Compound  Symmetry  Case  Method  Remark  Result
SrMo2S7(1 0 1) surface  C2/c  -  ML-r2SCAN  -  surface energy 0.20 J/m2
La6WO12  R-3  -  ML-r2SCAN, quasi-harmonic to first order  -  mean linear thermal expansion at 300 K by r2SCAN 8.9 10⁻⁶/K
Zr6Mn9V3Ga4Cu9  Cm  -  ML-r2SCAN, quasi-harmonic to first order  -  mean linear thermal expansion at 300 K by r2SCAN 12.0 10⁻⁶/K
Ti2N(210)/MgAs4(100) Schottky contact  -  -  ML-r2SCAN+rVV10 with HSE06 band edges  this method failed a lab check  electron barrier 0.76 eV
Hf3In4Al  I4/mmm  -  ML-r2SCAN  -  estimated band gap 0.00 eV
InTiN2  P-3m1  neutral V_N, N-rich  ML-r2SCAN  -  formation energy 0.97 eV
RbCoS2  P6_3/mmc  -  ML-r2SCAN  -  bulk modulus 70 GPa
a-HfO2 with a crystalline Mg3NbN4 metal gate, with 2 O/nm² at the interface  -  -  ML-r2SCAN  a learned potential made the glass  unrelaxed work of separation 3.61 J/m²
Ti6AgSn(3 2 1) surface  Pm-3  -  ML-r2SCAN  -  surface energy 1.93 J/m2
Ba7SrTi8O24  I4mm  neutral Sr vacancy, Sr-rich  ML-r2SCAN  -  formation energy 9.64 eV
non-crystalline Se59Te22As10Si9  -  -  ML-r2SCAN+D3  a learned potential made the glass  formation energy -0.09 eV/atom
Be2PoTe  I-42d  temperature: 300  ML-r2SCAN  -  mean lattice thermal conductivity with one isotope of each element at 300 K by the Boltzmann equation in r2SCAN 38 W/(m K)
Be13Nb4Si2B  P-31m  -  ML-r2SCAN, from the Fermi surface  -  mean plasma frequency 3.61 eV
NiRuPt10Se12(10-11) surface  P3  -  ML-r2SCAN  -  work function 5.19 eV
junction between In0.25Ga0.75N and In0.1875Al0.0625Ga0.75N, coherently strained to (0001)-oriented ZnO  -  -  ML-HSE06+SOC  this method failed a lab check  hole barrier from the first layer into the second 0.09 eV
SrWO4(101)/InN(10-10) interface, lattice match 2  -  -  ML-r2SCAN+rVV10  this method failed a lab check  work of separation 0.94 J/m²
non-crystalline Sc2O3/Al2O3-doped HfO2 (11.9 mol% Sc2O3 and 7.1 mol% Al2O3)  -  -  ML-r2SCAN with HSE06's shift  a learned potential made the glass; this method failed a lab check  estimated Tauc gap 5.52 eV
In2P2O7  C2/m  -  ML-r2SCAN+U+rVV10  -  estimated band gap 3.27 eV
La2Ru4Sn3  I4/m  -  ML-r2SCAN  -  shear modulus 38.5 GPa
SrNi2P2  I4/mmm  neutral V_Sr, Sr-rich  ML-r2SCAN  -  formation energy 3.55 eV
a-HfO2 with a Ga metal gate, with 4.5 O/nm² at the interface  -  -  ML-r2SCAN  a learned potential made the glass; this method failed a lab check  effective work function 4.32 eV
BaCuZn  C2/m  -  ML-r2SCAN  -  estimated band gap 0.00 eV
Y2Ni2Si  R-3m  -  ML-HSE06  -  estimated band gap 0.00 eV
LaHIBr  P6_3mc  -  ML-r2SCAN+rVV10  -  hole mass 2.09 m_e
Zr3Al2Si  Fddd  -  ML-r2SCAN, quasi-harmonic to first order  -  mean linear thermal expansion at 300 K by r2SCAN 8.2 10⁻⁶/K
Fr3AgMn2F9  P-3m1  -  ML-r2SCAN  -  formation energy -2.76 eV/atom
LiNbS2  P6_3/mmc  -  ML-DD-RSH-CAM with spin-orbit coupling  -  estimated band gap 1.11 eV
MgBe2Se3  Cmc21  -  ML-HSEsol  -  estimated band gap 4.20 eV
Li3ScBr6 (lithium scandium bromide)  C2  -  ML-r2SCAN+rVV10  -  estimated band gap 3.61 eV
CuBTeSe  Cc  -  ML-r2SCAN  -  electronic permittivity by r2SCAN 10.2
Cd3SbCl3  Pm  carriers: both  ML-HSE06 with spin-orbit coupling where it matters  -  electron effective mass 0.240 m_e
Na3AsF6  R3  -  ML-HSE06  -  estimated band gap 6.39 eV